Machine-learning estimates, not calculations

| formula | functional | remark | work of separation W$_{sep}$ [J/m2] |
|---|---|---|---|
| ZrAl$_{3}$(101)/Sr$_{2}$NI(10-14) interface | ML-estimated r2SCAN+rVV10 | this method failed a lab check: work of separation | 1.3 |
| ZrPtGe(101)/Au(100) interface | ML-estimated r2SCAN+rVV10 | - | 2.6 |
| Be(0001)/SrTiO$_{3}$(100) interface | ML-estimated r2SCAN+rVV10 | this method failed a lab check: work of separation | 1.3 |
| HoTl(110)/RbI(110) interface | ML-estimated r2SCAN+rVV10 | this method failed a lab check: work of separation | 0.5 |
| hexagonal CdSe(0001)A/SnSb$_{2}$Te$_{4}$(0001) interface | ML-estimated r2SCAN+rVV10 | - | 0.2 |
| β-Co(111)/NbSi$_{2}$(0001) interface | ML-estimated r2SCAN+rVV10 | - | 4.3 |
| TiAl$_{3}$(112)/PdCu$_{3}$(110) interface | ML-estimated r2SCAN+rVV10 | - | 3.7 |
| Sb$_{2}$Te(0001)/Ga$_{4}$GeO$_{8}$(20-1) interface | ML-estimated r2SCAN+rVV10 | this method failed a lab check: work of separation | 0.4 |
| CsH(100)/ferroelectric orthorhombic HfO$_{2}$(100) interface | ML-estimated r2SCAN+rVV10 | - | 0.7 |
| ZnCO$_{3}$(10-14)/Bi$_{2}$O$_{2}$Te(112) interface | ML-estimated r2SCAN+rVV10 | - | 0.5 |
| HoHg(100)/Rb$_{2}$ZnCl$_{4}$(001) interface | ML-estimated r2SCAN+rVV10 | this method failed a lab check: work of separation | 0.7 |
| SrNbO$_{3}$(010)/Cu$_{3}$Sn(001) interface | ML-estimated r2SCAN+rVV10 | - | 1.4 |
| W$_{5}$Si$_{3}$(100)/Li$_{2}$S(111) interface | ML-estimated r2SCAN+rVV10 | this method failed a lab check: work of separation | 1.3 |
| Pnma ScAlO3(100) on Ama2 Sr2SnS4(010) | ML-estimated r2SCAN+rVV10 | - | 0.8 |
| RbHoSe$_{2}$(11-20)/RbDyS$_{2}$(0001) interface | ML-estimated r2SCAN+rVV10 | - | 0.3 |
| Rh(111)/Ti-terminated 211 MAX-structured Ti$_{2}$AlC(0001) stack | ML-estimated r2SCAN+rVV10 | this method has passed no lab check, and failed one on pairs that react | 6.1 |
| Ca$_{3}$Ti$_{2}$O$_{7}$(100)/LiF(100) interface | ML-estimated r2SCAN+rVV10 | - | 0.7 |
| Co$_{2}$B(101)/SrIn$_{2}$O$_{4}$(001) interface | ML-estimated r2SCAN+rVV10 | this method failed a lab check: work of separation | 1.6 |
| P21/c MoO2(10-1) on P-3m1 CaMg2As2(0001) | ML-estimated r2SCAN+rVV10 | this method failed a lab check: work of separation | 1 |
| Fm-3m TiN(100) on R-3m MoB2(01-12) | ML-estimated r2SCAN+rVV10 | - | 2.8 |
| Ag$_{4}$SiO$_{4}$(110)/BeSiN$_{2}$(010) interface | ML-estimated r2SCAN+rVV10 | - | 1.9 |
| Ir$_{2}$P(111)/NaH(100) interface | ML-estimated r2SCAN+rVV10 | this method failed a lab check: work of separation | 1.7 |
| Fd-3m LaRh2(100) on I4/mmm La2BiO2(101) | ML-estimated r2SCAN+rVV10 | - | 2 |
| Cs$_{2}$S$_{3}$(110)/CsN$_{3}$(100) interface | ML-estimated r2SCAN+rVV10 | - | 0.3 |
| Pm-3m Pd3Sn(110) on I-42d CuGaSe2(110) | ML-estimated r2SCAN+rVV10 | this method failed a lab check: work of separation | 1.6 |
| rhombohedral LaAlO$_{3}$(10-14)/BiAlO$_{3}$(11-20) interface | ML-estimated r2SCAN+rVV10 | - | 3.5 |
| P4mm PbTiO3(100) on Cmcm BaZnOS(010) | ML-estimated r2SCAN+rVV10 | - | 0.7 |
| Im-3m Li(110) on Pm-3m CsCl(110) | ML-estimated r2SCAN+rVV10 | this method failed a lab check: work of separation | 0.3 |
| ThIr$_{5}$(10-10)/Nb$_{4}$N$_{5}$(100) interface | ML-estimated r2SCAN+rVV10 | - | 2.9 |
| Pnma FeB(210) on P4/mmm SrNb4O6(001) | ML-estimated r2SCAN+rVV10 | - | 1.5 |
| P21/c MoO2(010) on P63mc BeO(0001)A | ML-estimated r2SCAN+rVV10 | this method failed a lab check: work of separation | 4 |
| Bi(0001)/rock salt-structured BaO(001) stack | ML-estimated r2SCAN+rVV10 | this method failed a lab check: a work of adhesion's change between two substrates | 0.4 |